About these data: all values are estimated by a machine-learned model of the named method and are neither calculated nor measured. Some random noise has been added.

For a system consisting of the Fe(110)/Pd-terminated PdCoO$_2$(0001) junction incorporating phosphorus at a dose of 2.9e14 cm^-2 (remark: not checked against measurements), the surrogate DFT (r2SCAN) work of separation after relaxation is 4.0 J/m^2.
Note that the surrogate DFT (r2SCAN) bulk-to-interface transfer energy (dopant energy at the best interface site minus that in the semiconductor) for an extra nitrogen atom between lattice sites at the interface of Pt$_3$Sn on Si(001) (remark: an idealized interface) is -2.5 eV.
In the case of an overlayer of AgMg(110) on IrO$_2$(100) with an amount of carbon equivalent to 3/4 ML at the buried interface (remark: not checked against measurements), the work of separation from surrogate DFT (r2SCAN) is 2.28 J/m^2.
The pairing energy (energy cost of separating the pair) for neutral pair from neutral constituents for a N–Co defect pair (N_Ge–Co_i) in zinc-blende Si0.5Ge0.5 (compositionally ordered alloy), according to surrogate hybrid DFT (HSE06), is about 2.2 eV.
Modelling Se_C-Sr_Si in 3C-silicon carbide with surrogate hybrid DFT (HSE06), one finds that the E_bind (neutral defects, positive means attraction) is 2.79 eV.
The surrogate hybrid DFT (HSE06) prediction for the pairing energy (neutral defects, energy released on pairing) of a substitutional magnesium atom paired with ruthenium at an interstitial site in cubic diamond (carbon) is 8.6 eV.
Method: surrogate DFT (r2SCAN); property: segregation energy (final minus initial energy as the dopant leaves the semiconductor interior for the best interface site); structure: the aluminum interstitial at the interface of Si(110) with an overlayer of NiSi$_2$ (fluorite type) (remark: an idealized interface); value: about -0.9 eV.
The entry for a F–Zr defect pair (F_{i}–Zr_{i}) in diamond-cubic germanium records the surrogate hybrid DFT (HSE06) complex binding energy (neutral defects, energy cost of separating the pair) as about 1.7 eV.
Surrogate DFT (r2SCAN) interfacial work of separation (both surfaces relaxed, impurity retained by the one that binds it more strongly) for the interface between Bi(0001) and Mo-terminated SrMoO$_3$(001) containing an amount of carbon equivalent to 1.50 ML (remark: not checked against measurements): 0.40 J/m^2.
Evaluating the relaxed separation energy per unit area for the Ru(0001)/tungsten carbide-type TaN(10$\bar{1}$0) interface after the addition of 5.9 atoms/nm² of chlorine (remark: not checked against measurements) with surrogate DFT (r2SCAN) gives about 0.0 J/m^2.
With surrogate DFT (r2SCAN), the interface segregation energy (referenced to the dopant inside the semiconductor, negative if the best interface site attracts it) for interstitial nickel sitting between the Ir$_2$Si film and the Ge(111) surface (remark: an idealized interface) is -1.6 eV.
For the binding energy of the complex (> 0 is attractive) for neutral pair from neutral constituents of the fluorine-iron pair (F_{O}–Fe_{i}) in monoclinic ZrO2 (P21/c, monoclinic), surrogate hybrid DFT (HSE06) yields about 0.02 eV.
Surrogate DFT (r2SCAN) | Sn(100) deposited over sulfur at 8.0 atoms per nm² on ReB$_2$(11$\bar{2}$0) (remark: not checked against measurements) | relaxed film-substrate work of separation | 0.3 J/m^2
The capture energy (drop in energy on adding one neutral interstitial to the neutral cluster) obtained with surrogate hybrid DFT (HSE06) for interstitial carbon added to a dopant-vacancy complex of composition C2V in diamond-cubic Ge (Fd3̄m) is 5.2 eV.
For the Sb-C pair (Sb_Ce–C_i) in fluorite cerium dioxide, the binding energy Eb (positive if bound) for neutral defects expected from surrogate hybrid DFT (HSE06) is 3.8 eV.
If you need the segregation energy (dopant energy at the best interface site minus that inside the semiconductor) for one vanadium atom in an interstitial position at the interface between La and SiGe(001) (remark: an idealized interface), surrogate DFT (r2SCAN) gives -1.22 eV.
Surrogate r2SCAN+rVV10 relaxed work of separation (cost per unit area of detaching the film, with the impurity on the more favourable face) for the Pd(111)/α-cristobalite-type SiO$_2$(101) interface after the addition of an amount of oxygen equivalent to 0.67 ML (remark: this method failed a lab check: a work of adhesion's change between two substrates): about 0.36 J/m^2.
